{"compound": "CaBi2O4", "space_group": "Fdd2, no. 43", "system": "neutral missing oxygen atom, at the O-rich extreme", "method": "ML-r2SCAN+rVV10", "defect formation energy [eV]": 3.2}
{"compound": "SrZn15S16", "space_group": "Pmn21, no. 31", "system": "neutral missing sulfur atom, at the S-rich extreme", "method": "ML-r2SCAN+rVV10", "defect formation energy [eV]": 3.8}
{"compound": "Sr4ZnP", "space_group": "P4/mcc, no. 124", "system": "neutral missing phosphorus atom, at the P-rich extreme", "method": "ML-r²SCAN", "defect formation energy [eV]": 3.2}
{"compound": "Al2V6GaSiPd5", "space_group": "I-42m, no. 121", "system": "neutral missing silicon atom, at the Si-rich extreme", "method": "ML-r²SCAN", "defect formation energy [eV]": 3.1}
{"compound": "Sc4TlS2", "space_group": "P63/mmc, no. 194", "system": "neutral missing thallium atom, at the Tl-rich extreme", "method": "ML-r²SCAN", "defect formation energy [eV]": 2.5}
{"compound": "Ca2SnS4", "space_group": "Pnma, no. 62", "system": "neutral missing tin atom, at the Sn-rich extreme", "method": "ML-r²SCAN", "defect formation energy [eV]": 4.2}
{"compound": "NaMo3Se3", "space_group": "P63/mmc, no. 194", "system": "neutral missing selenium atom, at the Se-rich extreme", "method": "ML-r2SCAN+rVV10", "defect formation energy [eV]": 3.0}
{"compound": "Al8As7P", "space_group": "F-43m, no. 216", "system": "neutral missing arsenic atom, at the As-rich extreme", "method": "ML-r²SCAN", "defect formation energy [eV]": 4.5}